Estimates, from a fitted model

# ML-estimated formation enthalpy [eV per atom]; ML-estimated volume per atom V₀ [Å³]; ML-estimated thermal conductivity [W/(cm K)]
Ni3LaRb3Cl12: -1.77 26.0 0.008
CuLi: -0.05 13.30 1.2
In5TlTe8: -0.41 35.0 0.0051
Rb3(TeO4)F: -1.94 19.62 0.009
Zn4V4ZrS16: -0.94 21.3 0.015
TmMg3: -0.09 24.1 0.46
MoCr2Ge: -0.18 13.17 0.28
TiSn3: -0.27 22.1 0.18
TlNi: 0.05 18.09 0.36
BiRb3Br6: -1.48 38.7 0.0036
Co3Fe2Ge: -0.18 11.69 0.50
MoCs2I6: -0.98 41.7 0.0056
CuH6SeO7: -0.96 9.42 0.021
CdTiLa2O6: -3.20 13.41 0.025
PdTeO3: -0.93 15.24 0.046
Pb15TeO17: -1.15 19.45 0.012
Cs2Ge2Rh4S11: -0.73 23.0 0.020
ZrFe4Al8: -0.40 14.35 0.15
Zn2B2O5: -2.33 10.38 0.056
MgP2: -0.53 22.4 0.072
CoAl2Ag: -0.29 14.00 0.10
K2BeGe3Bi3F25: -2.67 14.80 0.008
Cs2KLuBr6: -2.18 38.5 0.0058
Ge2Ru: -0.27 15.29 0.061